Predictions of a model fitted to DFT for possibly hypothetical materials (not calculations):

With ML-r²SCAN, we obtain for Li₄GaC₂I (P6̄m2) an rms electron group velocity at EF of 6.11 ×10⁵ m/s.